Read every value below as a machine-learned estimate of what the stated method would give, not as a calculation or measurement. Some random noise has been added.

ML-estimated r²SCAN+rVV10 predicts the work of separation (relaxed, with the impurity staying on whichever surface gives the lower energy) for the Mo (110)/Y2O3 (110) boundary decorated with B at an areal density of 7.6 nm^-2 (remark: this method failed a lab check: a work of adhesion's change between two substrates) to be about 2.6 J/m2.
[ML-estimated r²SCAN+rVV10] The work of separation for La2O3 (0001) coated with Ir (111), with 1.1e15 atoms/cm² of S at the boundary (remark: this method failed a lab check: a work of adhesion's change between two substrates) is 0.5 J/m2.
The ML-estimated r²SCAN+rVV10 functional places the relaxed work of adhesion for the Pt (111)/rutile-structured TiO2 (110) interface after the addition of an amount of F equivalent to 0.58 ML (remark: this method failed a lab check: a work of adhesion's change between two substrates) at 1.0 J/m2.
For Pd (001) in contact with ZnO (10-10) across an interface containing F at a coverage of 1/4 ML (remark: not checked against measurements), the ML-estimated DFT (r2SCAN) relaxed separation energy per unit area is 0.99 J/m2.
According to ML-estimated r²SCAN+rVV10, the film-substrate work of separation (including relaxation, with the impurity remaining on the surface where it is more stable) for W (110) in contact with Nb2O5 (110) across an interface containing 4.8e14 S atoms per square centimetre (remark: this method failed a lab check: a work of adhesion's change between two substrates) equals 0.8 J/m2.
ML-estimated r²SCAN+rVV10 puts the impurity-modified work of separation for the Pb (001)/TaSi2 (10-11) stack with Mg at 1.67 monolayer coverage between the layers (remark: this method has passed no lab check, and failed one on pairs that react) at about 1.18 J/m2.
The ML-estimated DFT (r2SCAN) relaxed interfacial work of separation for Ir (111)/GaN (10-10) with a sheet density of 1.2e15 Cl atoms per cm² between film and substrate (remark: not checked against measurements) is about 1.0 J/m2.
